Approximate values from a learned model for known or invented materials:

ML-r²SCAN+rVV10 with HSE06 band edges predicts that Im-3m Mo(110) on P21/c Ba2Bi2O5(100) (remark: this method failed a lab check) has a Schottky barrier to the conduction band of 0.69 eV. ML-r²SCAN+rVV10 with HSE06 band edges gives Fm-3m NbN(100) on Fddd SrN6(011) (remark: this method failed a lab check) a Schottky barrier to the conduction band of 1.26 eV. ML-r²SCAN+rVV10 with HSE06 band edges predicts that BeSiN2(010) covered by MoC(10-10) (remark: this method failed a lab check) has a Schottky barrier to the conduction band of 3.18 eV. ML-r²SCAN+rVV10 with HSE06 band edges gives SrMoO4(001) covered by TaB2(0001) (remark: this method failed a lab check) a Schottky barrier to the conduction band of 0.62 eV. ML-r²SCAN+rVV10 with HSE06 band edges gives Ca3BiN(110) covered by HoRh(110) (remark: this method failed a lab check; 4f levels left out) a Schottky barrier to the conduction band of 0.60 eV. ML-r²SCAN+rVV10 with HSE06 band edges gives I41/amd YSi2(001) on F-43m ZnSe(110) (remark: this method failed a lab check) a Schottky barrier to the conduction band of 0.95 eV. ML-r²SCAN+rVV10 with HSE06 band edges gives MgO(100) covered by LaRu2(110) (remark: this method failed a lab check) a Schottky barrier to the conduction band of 2.73 eV. ML-r²SCAN+rVV10 with HSE06 band edges gives BiOCl(001) covered by Pt3Te4(0001) (remark: this method failed a lab check) a Schottky barrier to the conduction band of 0.06 eV. ML-r²SCAN+rVV10 with HSE06 band edges predicts that LiTa3O8(110) covered by AuZn(110) (remark: this method failed a lab check) has a Schottky barrier to the conduction band of 0.50 eV. ML-r²SCAN+rVV10 with HSE06 band edges predicts that AlAs(111)A covered by Ru2Si(001) (remark: this method failed a lab check) has a Schottky barrier to the conduction band of 0.95 eV. ML-r²SCAN+rVV10 with HSE06 band edges gives cubic CdS(100) covered by LuS(100) (remark: this method failed a lab check) a Schottky barrier to the conduction band of -0.25 eV. ML-r²SCAN+rVV10 with HSE06 band edges predicts that LuPO4(110) covered by Ti3Al(10-10) (remark: this method failed a lab check) has a Schottky barrier to the conduction band of 2.57 eV. ML-r²SCAN+rVV10 with HSE06 band edges predicts that PbI2(0001) covered by AuSn(0001) (remark: this method failed a lab check) has a Schottky barrier to the conduction band of -0.19 eV. ML-r²SCAN+rVV10 with HSE06 band edges gives Fm-3m Cu(110) on Fddd RuGa2(111) (remark: this method failed a lab check) a Schottky barrier to the conduction band of 0.84 eV. ML-r²SCAN+rVV10 with HSE06 band edges predicts that P-31m Ta2N(10-10) on Pnma CaSnO3(010) (remark: this method failed a lab check) has a Schottky barrier to the conduction band of 0.43 eV. ML-r²SCAN+rVV10 with HSE06 band edges predicts that Pnnm Pd2B(010) on P-4m2 AlGaAs2(112) [zincblende (110)] (remark: this method failed a lab check) has a Schottky barrier to the conduction band of 1.09 eV.